Task: estimate the ML-r²SCAN result for InBe$_{2}$Y$_{3}$ [#164].
Answer: formation energy -0.22 eV per atom